Machine-learning estimates, not calculations

Calculations on a single vacancy paired with a vanadium interstitial in cubic C (Fd$\bar{3}$m, No. 227) with estimated HSE06 (remark: shallow levels aren't counted) yield a (0/+) level's depth below the conduction band minimum of 3.29 eV.
With estimated HSE06, we obtain for a nearest-neighbor pair of an extra, interstitial H atom and B substituting for Al in zinc-blende AlAs (remark: shallow levels aren't counted) a E_C − ε(+1/-1) of 1.11 eV.
With surrogate HSE06, we obtain for the 1NN complex of the Ba-on-Ga substitution with one Te atom in place of a host N atom in wurtzite GaN (P63mc) (remark: shallow levels aren't counted) a transition level below conduction band (+4/+3) of 3.06 eV.
With ML-estimated HSE06, we obtain for a complex of the W_B substitutional defect and an extra Cr atom between lattice sites at nearest-neighbour separation in h-BN (P63/mmc) (remark: shallow levels aren't counted) a +1/0 thermodynamic level below the CBM of 2.09 eV.